Surrogate-model predictions

With ML-estimated r²SCAN+rVV10, we obtain for the TmAu(110)/AlPO4(10-10) interface (remark: this method failed a lab check: work of separation) a work of separation of 1.7 J/m².
Calculations on Fm-3m Ag(111) on Pnma ThS2(011) with ML-estimated r²SCAN+rVV10 (remark: this method failed a lab check: work of separation) yield a work of separation of 0.9 J/m².
With ML-estimated r²SCAN+rVV10, we obtain for the Ir3Si(110)/ZrRu(110) interface a work of separation of 5.6 J/m².
Calculations on the YP(100)/Ir(111) interface with ML-estimated r²SCAN+rVV10 yield a work of separation of 3 J/m².
With ML-estimated r²SCAN+rVV10, we obtain for F-43m ScNiSb(110) on I4/mmm Pr2O2Te(103) a work of separation of 1.2 J/m².
With ML-estimated r²SCAN+rVV10, we obtain for the Ba2PCl(0001)/BaCu2Se2(001) interface a work of separation of 0.8 J/m².
Calculations on the Tm(0001)/tetragonal YSi2(001) interface with ML-estimated r²SCAN+rVV10 yield a work of separation of 3 J/m².
With ML-estimated r²SCAN+rVV10, we obtain for the SrMg(100)/TmAu(110) interface a work of separation of 1.7 J/m².
Calculations on the TlCl(110)/Bi2Te2S(0001) interface with ML-estimated r²SCAN+rVV10 yield a work of separation of 0.3 J/m².
Calculations on the Ta2AlC(0001)/NdCd(111) interface with ML-estimated r²SCAN+rVV10 yield a work of separation of 3.3 J/m².
Calculations on the CoGe(110)/TmTl(110) interface with ML-estimated r²SCAN+rVV10 yield a work of separation of 2.7 J/m².
Calculations on the HfMo2(110)/ZrS(001) interface with ML-estimated r²SCAN+rVV10 yield a work of separation of 2.3 J/m².
Calculations on the Sb(0001)/hexagonal NbN(10-10) interface with ML-estimated r²SCAN+rVV10 yield a work of separation of 0.5 J/m².
With ML-estimated r²SCAN+rVV10, we obtain for the Co2FeAl(110)/BaZrN2(001) interface (remark: this method failed a lab check: work of separation) a work of separation of 1 J/m².
With ML-estimated r²SCAN+rVV10, we obtain for the Ni(100)/InTaO4(11-1) interface (remark: this method failed a lab check: work of separation) a work of separation of 1.7 J/m².
Calculations on P63mc PbI2(0001) [4H polytype] on Fd-3m Ge(100) with ML-estimated r²SCAN+rVV10 yield a work of separation of 0.3 J/m².